Within ML-r²SCAN, Pr6TeO12 [R-3] is found to have a Debye temperature of the mean phonon frequency of 592 K. Within ML-r2SCAN+rVV10, Mg2Sn2AsP3 [C2] is found to have a Debye temperature of the mean phonon frequency of 419 K. Within ML-r²SCAN, MgMn5Te6 [C2/m] is found to have a Debye temperature of the mean phonon frequency of 211 K. HfVO4F [P4/n] was studied in ML-r2SCAN+rVV10, where its Debye temperature of the mean phonon frequency equals 733 K. LiBe3Hg3AuS8 [P-1] was studied in ML-r²SCAN, where its Debye temperature of the mean phonon frequency equals 484 K. Pb2PdI6 [P2_1/c] was studied in ML-r2SCAN+rVV10, where its Debye temperature of the mean phonon frequency equals 146 K. Within ML-r²SCAN, Nb10Al3GaN6 [P3m1] is found to have a Debye temperature of the mean phonon frequency of 582 K. Within ML-r2SCAN+U, Rb2CrInO6 [R3] is found to have a Debye temperature of the mean phonon frequency of 580 K. ErAlGa3 [Cmmm] was studied in ML-r²SCAN, where its Debye temperature of the mean phonon frequency equals 294 K. Within ML-r²SCAN, Sn2GeSi [P3] is found to have a Debye temperature of the mean phonon frequency of 345 K. Zn6Co3As2P4O24 [P-1] was studied in ML-r2SCAN+U, where its Debye temperature of the mean phonon frequency equals 836 K. Within ML-r²SCAN, HfTa9Ti3Nb8Bi3 [Cmm2] is found to have a Debye temperature of the mean phonon frequency of 267 K. Within ML-r2SCAN+rVV10, C4H14F5N2Sc [Ibam] is found to have a Debye temperature of the mean phonon frequency of 2153 K. Within ML-r2SCAN+rVV10, Rb6GaSb3 [P21/m] is found to have a Debye temperature of the mean phonon frequency of 150 K. Within ML-r²SCAN, TlCd4O4 [I4/m] is found to have a Debye temperature of the mean phonon frequency of 384 K. Within ML-r²SCAN, BaB5S7F3 [Cmc2_1] is found to have a Debye temperature of the mean phonon frequency of 805 K. Ca4HgPbF12 [P2] was studied in ML-r2SCAN+rVV10, where its Debye temperature of the mean phonon frequency equals 436 K. Y6Mg5Si4 [Immm] was studied in ML-r²SCAN, where its Debye temperature of the mean phonon frequency equals 353 K. CuCdGaS3 [P-4] was studied in ML-r2SCAN+rVV10, where its Debye temperature of the mean phonon frequency equals 385 K. Mg2PCl2 [P2_1/c] was studied in ML-r²SCAN, where its Debye temperature of the mean phonon frequency equals 409 K. Within ML-r²SCAN, Ca3Sc2O6 [I4/mmm] is found to have a Debye temperature of the mean phonon frequency of 613 K. Rb2Ba3Ni2Sn2S10 [Cmm2] was studied in ML-r2SCAN+rVV10, where its Debye temperature of the mean phonon frequency equals 324 K. sodalite-type Ca4Al6O12Te was studied in ML-r²SCAN, where its Debye temperature of the mean phonon frequency equals 793 K. Within ML-r2SCAN+U, RaV3O8 [P21/m] is found to have a Debye temperature of the mean phonon frequency of 734 K.